Rough figures, taken from calculations and perturbed at random

We ran approximate HSE06 on a complex of Ti on the In site and an extra, interstitial O atom in bixbyite In2O3 and found that its binding energy, neutral complex from neutral partners is 1.09 eV.

We ran approximate HSE06 on fluorine in place of one oxygen atom next to a vacancy on the oxygen site in alpha-Al2O3 (space group R-3c) (remark: F_O–v_O(-2) has rearranged away from the named sites) and found that its binding energy of the pair in charge state -2 is 1.08 eV.

When a single Al atom replacing Zr paired with a single La atom replacing Zr at nearest-neighbour distance in HfZrO4 (space group Pc) (an ordered alloy) is calculated with approximate HSE06, the binding energy of the -2 complex is 0.41 eV.

When Sc on Hf's site next to Sr on Hf's site in monoclinic HfO2 is calculated with approximate HSE06 (remark: the host may rearrange around Sc_Hf–Sr_Hf(-1); the host may rearrange around Sr_Hf(0)), the binding energy of the complex formed via Sc_Hf(-1) + Sr_Hf(0) → Sc_Hf–Sr_Hf(-1) is 0.7 eV.

When Sb on Si's site next to interstitial Si in silicon is calculated with approximate HSE06 (remark: the host may rearrange around Sb_Si–Si_i(-1)), the binding energy of the pair in charge state -1 is 0.44 eV.

We ran approximate HSE06 on Si on Al's site next to Zr on Al's site in wurtzite AlN (space group P63mc) and found that its binding energy for Si_Al(+1) + Zr_Al(0) → Si_Al–Zr_Al(+1) is 0.22 eV.

When the 1NN complex of substitutional W on the In site with Sn on the Ga sublattice in InGaZnO4 (space group P2/m) (an ordered alloy) is calculated with approximate HSE06 (remark: Sn_Ga–W_In(+4) can rearrange into a lower defect; Sn_Ga–W_In(+4) may not be converged; W_In(+3) may not be converged), the energy gain upon Sn_Ga(+1) + W_In(+3) → Sn_Ga–W_In(+4) is -0.48 eV.

We ran approximate HSE06 on one Ge atom in place of a host Zr atom as a nearest neighbour of substitutional Al on the Zr site in monoclinic ZrO2 and found that its binding energy associated with Al_Zr(-1) + Ge_Zr(-2) → Al_Zr–Ge_Zr(-3) is -0.12 eV.

When the Hf-on-Si substitution and a single H interstitial side by side in alpha-quartz SiO2 is calculated with approximate HSE06, the association energy for Hf_Si(0) + H_i(-1) → Hf_Si–H_i(-1) is 0.98 eV.

When the nearest-neighbour pair of one Zn atom in place of a host Ga atom and the Ga vacancy in wurtzite GaN (space group P63mc) is calculated with approximate HSE06 (remark: Zn_Ga–v_Ga can rearrange into a lower defect), the energy gain upon Zn_Ga(-1) + v_Ga(-1) → Zn_Ga–v_Ga(-2) is -0.19 eV.

When substitutional N on the C sublattice paired with a P_C substitution in 4H-SiC is calculated with approximate HSE06, the neutral-state association energy is 0.52 eV.

When the Zn_Cu-H_i complex in cuprite Cu2O is calculated with approximate HSE06, the binding energy of the complex formed via Zn_Cu(+1) + H_i(+1) → Zn_Cu–H_i(+2) is -0.48 eV.

We ran approximate HSE06 on the nearest-neighbour pair of substitutional Al on the La site and a single Al atom replacing La in A-type La2O3 and found that its fixed-charge binding energy (q = 0) is 0.34 eV.

When Ag at a site normally held by Cd adjacent to Ga occupying one Cd site in zinc-blende CdTe (space group F-43m) is calculated with approximate HSE06, the binding energy (positive if they attract) (Fermi level at the valence band's top) is 0.21 eV.